Estimated by a model fitted to DFT

Calculations on Cmcm NiB(110) on R-3m KDyS2(10-14) with estimated r²SCAN+rVV10 (remark: this method failed a lab check: work of separation) yield a work per unit area to separate the interface into two free surfaces of 1.44 J/m².
With estimated r²SCAN+rVV10, we obtain for Ta$_{2}$GaC (0001) (P6$_{3}$/mmc) grown on ScPd$_{3}$ (111) (Pm-3m) a work per unit area to separate the interface into two free surfaces of 4.39 J/m².
With estimated r²SCAN+rVV10, we obtain for Nb$_{5}$B$_{6}$ (010) (Cmmm) grown on PbTe (100) (Fm-3m) (remark: this method failed a lab check: work of separation) a work per unit area to separate the interface into two free surfaces of 2.3 J/m².
With estimated r²SCAN+rVV10, we obtain for P213 CoSi(100) on P4/mmm FePt(001) a work per unit area to separate the interface into two free surfaces of 3.97 J/m².
With estimated r²SCAN+rVV10, we obtain for V$_{3}$B$_{4}$ (110) (Immm) grown on CaSe (100) (Fm-3m) (remark: this method failed a lab check: work of separation) a work per unit area to separate the interface into two free surfaces of 1 J/m².
Calculations on CuBr (111)A (F-43m) grown on KSmS$_{2}$ (0001) (R-3m) with estimated r²SCAN+rVV10 yield a work per unit area to separate the interface into two free surfaces of 0.38 J/m².
Calculations on MoGe$_{2}$ (001) (Pnma) grown on KI (110) (Fm-3m) with estimated r²SCAN+rVV10 (remark: this method failed a lab check: work of separation) yield a work per unit area to separate the interface into two free surfaces of 0.45 J/m².
Calculations on Cu (111) bonded to HfO$_{2}$ (001) (tetragonal zirconia type) with estimated r²SCAN+rVV10 (remark: this method failed a lab check: a work of adhesion's change between two substrates) yield a reversible work per unit area to separate the interface into two free surfaces of 0.85 J/m².
Calculations on TbZn (100) (Pm-3m) grown on YSi$_{2}$ (101) (I4$_{1}$/amd) with estimated r²SCAN+rVV10 yield a work per unit area to separate the interface into two free surfaces of 2.64 J/m².
With estimated r²SCAN+rVV10, we obtain for In (101) (I4/mmm) grown on Re (0001) (P6$_{3}$/mmc) a work per unit area to separate the interface into two free surfaces of 2.88 J/m².
Calculations on MoTe$_{2}$ (001) (P2$_{1}$/m) grown on Mo$_{5}$Si$_{3}$ (110) (I4/mcm) with estimated r²SCAN+rVV10 yield a work per unit area to separate the interface into two free surfaces of 1.51 J/m².
With estimated r²SCAN+rVV10, we obtain for Ca (100) (Fm-3m) grown on Co$_{2}$FeAl (110) (Fm-3m) a work per unit area to separate the interface into two free surfaces of 2.42 J/m².
With estimated r²SCAN+rVV10, we obtain for ZrO$_{2}$ (100) (P4$_{2}$/nmc) grown on CuInO$_{2}$ (01-12) (R-3m) a work per unit area to separate the interface into two free surfaces of 1.33 J/m².
With estimated r²SCAN+rVV10, we obtain for R32 Ni3S2(10-11) on P6/mmm LaCu2(10-11) a work per unit area to separate the interface into two free surfaces of 2.25 J/m².
Calculations on Ba(110) on HfSi2(101) (C49 structure) with estimated r²SCAN+rVV10 (remark: this method has passed no lab check, and failed one on pairs that react) yield a reversible work per unit area to separate the interface into two free surfaces of 1.79 J/m².
Calculations on BN (0001) (P6$_{3}$/mmc) grown on BaAgP (0001) (P6$_{3}$/mmc) with estimated r²SCAN+rVV10 yield a work per unit area to separate the interface into two free surfaces of 0.38 J/m².
Calculations on Ni$_{3}$P (110) (I-4) grown on ScNi$_{2}$ (111) (Fd-3m) with estimated r²SCAN+rVV10 yield a work per unit area to separate the interface into two free surfaces of 3.59 J/m².
With estimated r²SCAN+rVV10, we obtain for P63/mmc Tm(0001) on P21/c Ba2TiO4(010) (remark: this method failed a lab check: work of separation) a work per unit area to separate the interface into two free surfaces of 1.36 J/m².
With estimated r²SCAN+rVV10, we obtain for I41md NbAs(001) on C2221 Y3TaO7(010) (remark: this method failed a lab check: work of separation) a work per unit area to separate the interface into two free surfaces of 1.6 J/m².
With estimated r²SCAN+rVV10, we obtain for Pnma Ni2Si(001) on Cmcm ZrSi2(010) a work per unit area to separate the interface into two free surfaces of 4.24 J/m².
With estimated r²SCAN+rVV10, we obtain for Ta$_{2}$C (0001) (P-3m1) grown on BP (111)B (F-43m) (remark: this method failed a lab check: work of separation) a work per unit area to separate the interface into two free surfaces of 3.86 J/m².
Calculations on Pt$_{2}$Si$_{3}$ (0001) (P6$_{3}$/mmc) grown on CrCl$_{3}$ (0001) (R-3) with estimated r²SCAN+rVV10 (remark: this method failed a lab check: work of separation) yield a work per unit area to separate the interface into two free surfaces of 0.34 J/m².
Calculations on Pd$_{2}$B (101) (Pnnm) grown on ZrO$_{2}$ (100) (P4$_{2}$/nmc) with estimated r²SCAN+rVV10 (remark: this method failed a lab check: work of separation) yield a work per unit area to separate the interface into two free surfaces of 1.14 J/m².
Calculations on P63/mmc Hf(10-10) on P63/mmc Zn(0001) with estimated r²SCAN+rVV10 yield a work per unit area to separate the interface into two free surfaces of 2.87 J/m².